Rough figures, taken from calculations and perturbed at random

crystal	symmetry	case	functional	result
α-CaF$_{2}$	-	complex formed by Y at the Ca position and H at an interstitial site ($\mathrm{Y_{Ca}}$–$\mathrm{H_{i}}$)	approximate HSE06	pair binding energy for neutral defects (positive means attraction) 3.9 eV
ZnSe	F-43m	Cd migration by the vacancy mechanism, zinc-blende, on Zn's site, paired with a vacancy of Zn, charge -2	approximate r²SCAN	energy barrier for three-dimensional migration 1.36 eV